Surrogate-model predictions for real and hypothetical materials (not first-principles results):

With an ML model of a learned potential, we obtain for amorphous Si60Y23Sc17 oxide a density of 3.17 g/cm³. Calculations on Lu diffusion via vacancies in Lu8Te (P-62m) (path: the easiest) with ML-r2SCAN+rVV10 on a learned potential's paths yield a migration barrier of 0.86 eV. Calculations on C12H16B2YO6 (P-1) with ML-r2SCAN+rVV10 yield a hole mass of 8.7 m_e. With ML-HSE06 + SOC, we obtain for the InGaAs (In content 87.5%)/InAlAs (In content 25%) heterojunction, coherently strained to (110)-oriented GaSb (remark: this method failed a lab check) an electron barrier from the first layer into the second of 0.75 eV. With ML-r²SCAN, we obtain for YPd4GaSn2 (R-3m) a formation energy of -0.69 eV/atom. Calculations on the (102) surface of Cu3Cr (P4/mmm) with ML-r²SCAN yield a work function of 4.45 eV. With ML-r2SCAN and r2SCAN+rVV10, we obtain for CsScP2SeS6 (C2) an electronic permittivity of 4.73. With ML-HSE06 + SOC, we obtain for the MgTe/CdS0.1875Se0.3125Te0.5 heterojunction, coherently strained to (110)-oriented CdSe0.0625Te0.9375 (remark: this method failed a lab check) a hole barrier from the first layer into the second of -0.42 eV. With ML-r2SCAN, averaged at 300 K, over all directions, we obtain for Zn4HgSe5 (I-4) a mean hole mass of 0.66 mₑ. With ML-r2SCAN+U and HSE06, we obtain for HfTi3O8 (P-4m2) an electronic permittivity of 5.13. Calculations on HfTaGaC (P4/mmm) with ML-r²SCAN yield a formation energy of -0.62 eV/atom. Calculations on CsSnCrF6 (Pnma) with ML-r²SCAN yield a predicted band gap of 3.00 eV. Calculations on the (311) surface of Mn3Nb2O8 (Cmce) with an ML model of the study of adsorption in HSE06 (starting from r2SCAN's structures) yield an adsorption energy of S by HSE06 of 0.23 eV. With ML-r2SCAN+rVV10 with HSE06 band edges, we obtain for β-In2S3 (001) covered by cubic ThN (100) (remark: this method failed a lab check) an electron barrier of -0.13 eV. Calculations on Lu2Mg3O6 (Cmc21) with ML-HSE06 yield a predicted band gap of 5.32 eV. Calculations on Te3S (C2/m) with ML-HSE06 yield a formation energy of 0.13 eV/atom. With ML-HSE06, we obtain for SbTeSe3 (P-1) a predicted band gap of 0.14 eV. Calculations on the amorphous Ga0.7Ge0.3O1.65/4H-SiC heterojunction with ML-r2SCAN with hybrid band edges (remark: a learned potential made the glass; this method failed a lab check) yield an electron barrier of -0.73 eV. Calculations on the β-(Al0.75In0.25)2O3/β-Al0.75In0.5Ga0.75O3 heterojunction, coherently strained to (010)-oriented β-Ga2O3 with an ML model of a dielectric-dependent hybrid + SOC (remark: this method failed a lab check) yield an electron barrier from the first layer into the second of -0.87 eV. Calculations on the amorphous Al2O3–MnMo interface with ML-r²SCAN (remark: a learned potential made the glass; this method failed a lab check) yield an effective work function of 4.04 eV. With ML-HSE06 + SOC, we obtain for the InGaP (In content 68.75%)/Hg0.0625Zn0.9375Se0.875Te0.125 heterojunction, coherently strained to (110)-oriented Sn (remark: this method failed a lab check) a hole barrier from the first layer into the second of 0.20 eV. Calculations on Pb5SnCl12 (I4/mmm) with ML-r2SCAN+rVV10 yield a predicted band gap of 3.20 eV. With ML-r²SCAN, we obtain for the (01-12) surface of CoAu7Bi4Cu12 (R-3) an adsorption energy of H by r2SCAN of -0.19 eV. With ML-r²SCAN, we obtain for the neutral Zn vacancy in Zn6PuO8 (Fm-3m) (in the zinc-rich limit) a formation energy of 3.30 eV. With ML-r2SCAN with HSE06's shift, we obtain for non-crystalline Si32Sb22Te46 (remark: a learned potential made the glass; this method failed a lab check) a predicted Tauc gap of 0.82 eV. Calculations on Ba2Pt(OH)8 (P-1) with ML-HSE06 yield a predicted band gap of 4.35 eV. With ML-r²SCAN, we obtain for SrLa7 (Immm) a shear modulus of 13.8 GPa. Calculations on Pb-ended PbTiO3 (100) (tetragonal perovskite structure) with an In (101) overlayer with ML-r2SCAN+rVV10 with HSE06 band edges yield an electron barrier of 1.08 eV. With ML-r2SCAN+rVV10, we obtain for RhSi (110) (FeSi structure) with a Pt (001) overlayer (remark: this method failed a lab check) a work of separation of 4.11 J/m². Calculations on LiCl (001) (rock salt structure) with a Ti (0001) overlayer with ML-r2SCAN+rVV10 (remark: this method failed a lab check) yield a work of separation of 0.59 J/m². With ML-r2SCAN+U, we obtain for Li3VF6 (Pna21) a hole mass of 31.1 m_e. Calculations on Sr6LiZr6Al2Bi3 (P-62m) with ML-PBEsol + SOC yield a phonon-limited resistivity at 300 K of 135 μΩ cm.